# Values estimated by a neural network (not simulated directly)

I41/amd ThCl4(100) on R-3c Ga2O3(0001) by ML-r²SCAN+rVV10 with HSE06 band edges -> valence offset (film less substrate) -0.14 eV